Surrogate-model predictions for materials that may not exist (not first-principles results).

Compound	Symmetry	Functional	Total DOS at the Fermi energy [per eV per atom]
ScTi2Si4	I4/mmm	ML-PBEsol	0.404